# Learned estimates of DFT results for materials that may not exist

Calculations on Zr₃PH₃ (space group R3m, rhombohedral) with ML-DFT (r2SCAN) yield a cohesive energy (E_coh) of 4.80 eV/atom.
With ML-DFT (r2SCAN), we obtain for Cr₇Mn₄TiSi₄ (space group Immm, orthorhombic) a cohesive energy (E_coh) of 3.93 eV/atom.